ML-HSE predicts that Mg6TiN2O12(001) surface (P-1) (from the bulk band edges) has an ionisation energy of 7.21 eV.
ML-r²SCAN gives NiAl2O4 spinel(100) surface (from the bulk band edges) an ionisation energy of 5.71 eV.